Approximate values from a learned model for materials that may not exist (not simulated directly).

TaMoN on ZnSe(001); ML-r²SCAN with HSE06 band edges (remark: this method failed a lab check); barrier height Φ<sub>Bn</sub>: 1.1 eV
Au<sub>3</sub>In on a SiGe(110) substrate; ML-r²SCAN with HSE06 band edges (remark: this method failed a lab check); barrier height Φ<sub>Bn</sub>: 0.9 eV